Estimates for ideal, clean interfaces

P-4m2 CdZnTe2(100) [zincblende (110)] on Pm-3m RbCaF3(110) | ML-predicted r2SCAN+rVV10 | work of separation (WoS): 0.68 J/m2
NiAs(10-11) covered by TiB₂(0001) | ML-predicted r2SCAN+rVV10 | work of separation (WoS): 4.72 J/m2
CaI₂(0001) covered by CaAl₄O₇(110) | ML-predicted r2SCAN+rVV10 | work of separation (WoS): 0.27 J/m2
Ni₃Se₂(10-11) covered by FePt(100) | ML-predicted r2SCAN+rVV10 | work of separation (WoS): 2.19 J/m2
KHgF₃(100) covered by MgB₂(10-11) | ML-predicted r2SCAN+rVV10 (remark: this method failed a lab check: work of separation) | work of separation (WoS): 3.46 J/m2
Fm-3m Co2FeSi(110) on Fm-3m CoSi2(110) | ML-predicted r2SCAN+rVV10 | work of separation (WoS): 3.96 J/m2
Ru₂B₃(10-12) covered by MnPt(001) | ML-predicted r2SCAN+rVV10 | work of separation (WoS): 4.53 J/m2
PtAs₂(100) covered by Ba₃P₄(110) | ML-predicted r2SCAN+rVV10 | work of separation (WoS): 1.27 J/m2
CsS(101) covered by monoclinic MoTe₂(001) | ML-predicted r2SCAN+rVV10 (remark: this method failed a lab check: work of separation) | work of separation (WoS): 0.26 J/m2
Ti₂N(111) covered by HfSi₂(010) | ML-predicted r2SCAN+rVV10 | work of separation (WoS): 4.21 J/m2
ZnSe(111)A covered by HfTe₅(010) | ML-predicted r2SCAN+rVV10 (remark: this method failed a lab check: work of separation) | work of separation (WoS): 0.28 J/m2
Fd-3m YNi2(110) on Fm-3m Al(110) | ML-predicted r2SCAN+rVV10 | work of separation (WoS): 3.98 J/m2
InVO₄(010) covered by TaB(001) | ML-predicted r2SCAN+rVV10 (remark: this method failed a lab check: work of separation) | work of separation (WoS): 2.66 J/m2
YPd₃(110) covered by TiSi(110) | ML-predicted r2SCAN+rVV10 | work of separation (WoS): 3.48 J/m2
Cr₂O₃(0001) covered by NdZn(111) | ML-predicted r2SCAN+rVV10 (remark: this method failed a lab check: work of separation) | work of separation (WoS): 3.4 J/m2
P-4m2 InGaAs2(100) [zincblende (110)] on P42/nmc HgI2(001) | ML-predicted r2SCAN+rVV10 | work of separation (WoS): 0.21 J/m2
cubic CdSe(100) covered by NaCl(100) | ML-predicted r2SCAN+rVV10 | work of separation (WoS): 0.26 J/m2
BaAl₂O₄(0001) covered by Hf₅Ge₃(0001) | ML-predicted r2SCAN+rVV10 (remark: this method failed a lab check: work of separation) | work of separation (WoS): 1.87 J/m2
PtTe(0001) covered by V₃Sb(111) | ML-predicted r2SCAN+rVV10 | work of separation (WoS): 2.45 J/m2
Ba₄Ta₂O₉(0001) covered by WTe₂(001) | ML-predicted r2SCAN+rVV10 (remark: this method failed a lab check: work of separation) | work of separation (WoS): 0.35 J/m2
P4/nmm Ba2OTe(001) on Pnnm RuP2(010) | ML-predicted r2SCAN+rVV10 | work of separation (WoS): 0.56 J/m2
NaAlF₄(010) covered by BiO₂(100) | ML-predicted r2SCAN+rVV10 | work of separation (WoS): 0.64 J/m2
RuTe₂(111) covered by cubic C(111) | ML-predicted r2SCAN+rVV10 | work of separation (WoS): 2.15 J/m2
Pd(111) covered by IrO₂(100) | ML-predicted r2SCAN+rVV10 | work of separation (WoS): 2.28 J/m2
Zn(0001) on C(0001) (graphite structure) | ML-predicted r2SCAN+rVV10 (remark: this method failed its lab check) | interfacial cleavage energy: 0.31 J/m2
Al(001) in contact with TiAl-ended Ti₃AlN(111) | ML-predicted r2SCAN+rVV10 (remark: this method has passed no lab check, and failed one on pairs that react) | interfacial cleavage energy: 3.24 J/m2
Fm-3m ThGe(100) on Fm-3m SrTe(100) | ML-predicted r2SCAN+rVV10 (remark: this method failed a lab check: work of separation) | work of separation (WoS): 0.56 J/m2
Immm Nb3B4(101) on Pnma ScAlO3(100) | ML-predicted r2SCAN+rVV10 (remark: this method failed a lab check: work of separation) | work of separation (WoS): 2.22 J/m2
MgBr₂(0001) covered by ZrSi(001) | ML-predicted r2SCAN+rVV10 (remark: this method failed a lab check: work of separation) | work of separation (WoS): 0.34 J/m2
I41/amd WB(001) on P42/nmc HfO2(001) | ML-predicted r2SCAN+rVV10 (remark: this method failed a lab check: work of separation) | work of separation (WoS): 1.46 J/m2
Ir(111) in contact with LiYF₄(112) | ML-predicted r2SCAN+rVV10 (remark: this method failed a lab check: a work of adhesion's change between two substrates) | interfacial cleavage energy: 0.54 J/m2
Au(111) covered by Ir(111) | ML-predicted r2SCAN+rVV10 | work of separation (WoS): 3.26 J/m2